{"formula": "Y2O2S", "sg": "P-3m1", "case": "strontium atom occupying an yttrium lattice site (Sr(Y)), in the growth regime where the defect forms most readily", "xc": "ML-r2SCAN with HSE06 band edges", "remark": "further charges may be stable", "formation energy (E_F = E_g/2) [eV]": 0.2}